LaScO2Se (space group No. 99) by ML-r2SCAN shifted to the HSE06 gap -> 589 nm absorption coefficient due to k-conserving transitions 0.0 per μm
Mg3S2Cl2 (space group No. 199) by ML-r2SCAN+rVV10 shifted to the HSE06 gap -> 589 nm absorption coefficient due to k-conserving transitions 0.0 per μm